compound & method & remark & result \\
\hline
amorphous Sb20Ga9Te57Ge14 & ML-HSE06 & a learned potential made the glass & estimated gap without tail states 1.31 eV \\
Si₂₅.₅La₆.₅Ti₂.₄O₆₅.₆ glass & ML-HSE06 & a learned potential made the glass & estimated gap with tail states 5.13 eV \\